Read every value below as a machine-learned estimate of what the stated method would give, not as a calculation or measurement. Some random noise has been added.

Within the surrogate hybrid DFT (HSE06) approximation, the trapping energy (energy released when the neutral cluster binds one more neutral interstitial) for the S interstitial added to the vacancy-dopant cluster As4V in Si takes the value 1.00 eV.
The short answer is that the surrogate DFT (r2SCAN) relaxed work of separation for CuZn (110) on Mg-terminated KMgF$_3$ (001) with 2.1e14 H atoms per square centimetre trapped beneath the film (remark: not checked against measurements) is 0.3 J/m².
The table lists the surrogate hybrid DFT (HSE06) interstitial trapping energy (energy before capture minus energy after, neutral charge states throughout) for B at an interstitial site trapped by the vacancy-dopant cluster Ge4V in diamond cubic Si (Fd-3m) as 6.39 eV.
Within the surrogate r2SCAN+rVV10 approximation, the relaxed work of separation (cost per unit area of detaching the film, with the impurity on the more favourable face) for Ni (001) on polar orthorhombic hafnia-type ZrO$_2$ (100) with 11.7 Cl atoms per square nanometre trapped beneath the film (remark: this method failed a lab check: a work of adhesion's change between two substrates) takes the value 0.7 J/m².
Modelling NiGa (CsCl type) on Si (111) with interstitial Fe at the interface (remark: an idealized interface) with surrogate DFT (r2SCAN), one finds that the bulk-to-interface transfer energy (dopant energy at the best interface site minus that in the semiconductor) is -1.8 eV.
For reference, the surrogate hybrid DFT (HSE06) E_bind (neutral defects, > 0 is attractive) for a complex of substitutional Sr on the Ca site and interstitial Mo in fluorite calcium difluoride is 1.4 eV.
The value we adopt for the surrogate DFT (r2SCAN) bulk-to-interface segregation energy of the amorphous Ba$_{0.8}$La$_{0.2}$O$_{1.1}$/Si (001) interface with the Zr_i defect (remark: an idealized interface; a learned potential made the glass) is -1.5 eV.
If surrogate hybrid DFT (HSE06) is used for a single Zr interstitial bound to the C2V complex in diamond cubic Si (Fd-3m), the resulting trap binding energy (last interstitial only, all species neutral, positive if trapped) is 4.82 eV.
Method: surrogate hybrid DFT (HSE06); property: binding energy Eb for neutral defects (energy cost of separating the pair); structure: a Cr–Ag defect pair (Cr_i–Ag_i) in 2H-WS2 (P6_3/mmc); value: about 0.6 eV.
The table lists the surrogate DFT (r2SCAN) interfacial segregation energy (energy at the preferred interface site, taking the semiconductor interior as zero) for the YIn/Si (111) interface with interstitial Ta (remark: an idealized interface) as -1.9 eV.
Applied to the (Ru_{Ti}–Taᵢ) defect complex in anatase (TiO₂), surrogate hybrid DFT (HSE06) gives the binding energy (positive if they attract) (between neutral defects) as 3.7 eV.
The surrogate hybrid DFT (HSE06) binding energy E_b (energy cost of separating the pair) for neutral defects for a Nb dopant on a Sn site paired with interstitial N in rutile tin dioxide (P4₂/mnm) is 1.70 eV.
Entry for the Ta$_3$Sn (relaxed from COD 4123983)/Si (110) interface with interstitial Ru (remark: an idealized interface): surrogate DFT (r2SCAN) bulk-to-interface segregation energy = about -3.1 eV.
For the Cd (0001)/V-terminated VB$_2$ (0001) boundary decorated with C at a coverage of 1/4 ML (remark: not checked against measurements), the work of separation (relaxed separated slabs minus the joined interface, per unit area, with the impurity on its preferred side) at the surrogate DFT (r2SCAN) level of theory is about 1.7 J/m².
